Crystal, Symmetry, System, Method, Remark, Result
monolayer ZrSe2 on Ta2Se, -, -, ML-r²SCAN+rVV10 with HSE06 band edges, this method failed a lab check, electron barrier 0.21 eV
I8H8Cl2CoN4, I4_122, -, ML-r²SCAN+rVV10, -, formation energy -0.24 eV per atom
Cs5Nb2S4Cl9, Immm, -, ML-hybrid DFT (HSE06), -, predicted band gap 2.63 eV
interface between CaMg2 and InP (110), -, -, ML-DFT (r2SCAN), -, interface energy -1.22 J/m²
Li2TaNb2CuSe6, P6_3/mmc, nitrogen-on-selenium substitution, ML-r²SCAN+rVV10 with HSE06 band edges, further charges may be stable, transition level above valence band (0/-1) 0.04 eV
ZnTiO3 (10−14) (ilmenite type) covered by Cu (001), -, -, ML-r²SCAN+rVV10 with HSE06 band edges, -, electron barrier 1.30 eV
CaV3O(PO4)3, P21, -, ML-r²SCAN+U, -, shear modulus 54 GPa
Y5Ge2Sb, I4/mcm, -, ML-DFT (r2SCAN), -, predicted band gap 0.00 eV
La3Si, Pnma, (010) surface, ML-DFT (r2SCAN), -, surface energy 0.81 J/m²
Mn6Si2SnSb6O18, R3, -, ML-hybrid DFT (HSE06), -, predicted band gap 2.75 eV
interface between Zn and 4H-SiC (000-1), -, -, ML-DFT (r2SCAN), -, interface energy 1.64 J/m²
"interface between MoN and Si (110), with interfacial Ga", -, -, ML-DFT (r2SCAN), -, interface energy -2.74 J/m²